ML α-In₂Se₃ (octahedral In down) on a Bi(011̄2) electrode was studied in ML-r2SCAN+rVV10, where its work of adhesion W_adh for rigid separation equals 0.38 J/m². HfSiO₄ with a CdNi metal gate, interfacial oxygen 4.5 nm⁻² was studied in ML-r2SCAN meta-GGA (remark: a learned potential made the glass; this method failed a lab check), where its effective work function equals 4.95 eV.